crystal	symmetry	case	theory	remark	result
AuGeRuO₅	#4	-	ML-r2SCAN	-	predicted E_g 0.05 eV
SnSe(010) (Cmcm) deposited on CuInSe₂(101) (I-42d)	-	-	ML-r2SCAN+rVV10	this method failed a lab check	interfacial work of separation 0.39 J/m²
La₇YCu₈Se₂O₁₄	#2	-	ML-r2SCAN	-	effective mass of holes 3.4 mₑ
Mo(110) deposited on SiC(110) (zinc blende structure)	-	-	ML-r2SCAN+rVV10 with HSE06 band edges	-	barrier height Φ_Bn 0.55 eV
42.9TiO₂·28.2GeO₂·13Nb₂O₅·15.8SiO₂ glass	-	-	ML-r2SCAN+rVV10	a learned potential made the glass	formation energy relative to the pure elements -2.73 eV atom⁻¹
B₀.₇₈Y₀.₂₂O₀.₄₇₅N₀.₆₈₃ glass	-	-	ML-r2SCAN+rVV10	a learned potential made the glass	formation energy relative to the pure elements -1.81 eV atom⁻¹
GdFe₈Al₄	#139	-	ML-r2SCAN	-	ΔH_f -0.17 eV atom⁻¹
Ca2ZnAs2	Ibam	at 300 K	ML-r2SCAN+rVV10	-	lattice thermal conductivity κ_pure of isotopically pure material 2.59 W m⁻¹ K⁻¹
β-AlGaO₃/β-Ga₂O₃ interface, coherently strained to (−201)-oriented β-Al₁.₂₅In₀.₂₅Ga₀.₅O₃	-	-	an ML model of a dielectric-dependent hybrid + SOC	this method failed a lab check	band offset CBM(second layer) − CBM(first layer) -0.85 eV
Ge/Si₀.₄₃₇₅Ge₀.₅Sn₀.₀₆₂₅ interface, coherently strained to (110)-oriented Si₀.₅₃₁₂₅Ge₀.₄₆₈₇₅	-	-	ML-HSE06 + SOC	this method failed a lab check	band offset VBM(first layer) − VBM(second layer) 0.31 eV
Y₀.₅₄Si₀.₃₇Sr₀.₀₉O₀.₈₇₂N₀.₅₁₂ glass	-	-	ML-r2SCAN	a learned potential made the glass	energy of formation (E_form) -2.70 eV atom⁻¹
CuCoN	P4/mmm	-	ML-r2SCAN, quasi-harmonic to first order	-	mean linear thermal expansion coefficient at 300 K from r2SCAN 7.7 ×10⁻⁶ K⁻¹